Pt3Sn(111) on rock salt-type MgO(110) was studied in ML-r2SCAN+rVV10 with HSE06 band edges, where its electron injection barrier equals 3.46 eV.
Within ML-r2SCAN meta-GGA, a (01-15)-oriented surface of Hf4Pt3Ag intermetallic (#166) is found to have an E_vac − EF of 3.81 eV.